crystal & space group & method & ε_ionic \\
\hline
MgB2O4 & P3m1 & ML-DFT (r2SCAN) & 4.52 \\